Machine-learning estimates for known or invented materials (not simulated directly):

a-Al0.64Ta0.23Zn0.13Ox; ML-r2SCAN+rVV10 (remark: a learned potential made the glass); Young modulus: 131 GPa
cadmium magnesium telluride CdMgTe2 [R3m, No. 160], temperature: 300; ML-r2SCAN+rVV10; average LTC at 300 K excluding isotope scattering, from r2SCAN Boltzmann transport calculations: 6.0 W m-1 K-1
silver magnesium indium telluride AgMg2InTe4 [I-42m, No. 121], (102) surface plane; ML-r2SCAN+rVV10; IP: 5.60 eV
Sr2CaPt4Sb3 [P-4m2]; ML-DFT-r2SCAN; unscreened plasma frequency: 3.54 eV